A fitted model's guesses (not simulated directly)

According to ML-r2SCAN+rVV10 with HSE06 band edges, thortveitite-type Y₂Si₂O₇(110) with a Co(0001) overlayer has an n-SBH of 2.48 eV.

According to ML-HSE06 on a learned potential's paths, Cs vacancy migration in CsHf₂N₃ (P3̄m1) (ion charge: 3, path: the easiest) has a migration energy ΔEm of 0.55 eV.

According to ML-r2SCAN+rVV10, a Sn(110) (I4₁/amd)/LaAlO₃(110) (Pm3̄m) stack (remark: this method failed a lab check) has a W_sep of 0.76 J/m2.

At the ML model of a dielectric-dependent hybrid with spin–orbit coupling level, KSbO3/CaSnO3 on Sr0.5Ca0.5TiO3(001) (remark: this method failed a lab check) shows a valence-band offset (first layer minus the second layer) of 0.16 eV.

At the ML-r2SCAN+rVV10 level, rutile-type MgF₂(101) with an In(101) overlayer (remark: this method failed a lab check) shows a W_sep of 0.32 J/m2.

According to ML-r2SCAN+rVV10 with HSE06 band edges, P63/mmc Os(10-11) on Fm-3m RbI(100) (remark: this method failed a lab check) has an n-SBH of 1.66 eV.

At the ML-r²SCAN level, Ir₂ZrZn (Pmma) shows an E_form of -0.68 eV atom⁻¹.

At the ML-r2SCAN+rVV10 level, a-Ge₈B₂₄Te₅₄Se₁₄ (remark: a learned potential made the glass) shows a dens. of 4.79 g/cm³.

At the ML-r2SCAN+rVV10 with HSE06 band edges level, LaInO₃(110) (Pnma) on top of WSe₂(0001) (P6₃/mmc) shows a valence-band offset (film minus the substrate) of -1.27 eV.

At the ML-r²SCAN level, V₆CuPt₂C (Pmm2) shows an elastic shear modulus of 111 GPa.

At the ML-r2SCAN+rVV10 level, amorphous Si82Zr10Ti8 oxide (remark: a learned potential made the glass) shows a dens. of 2.53 g/cm³.

At the ML-r²SCAN level, CHKN₄O (P2₁/c) shows a hole effective mass mp* of 13.2 m_0.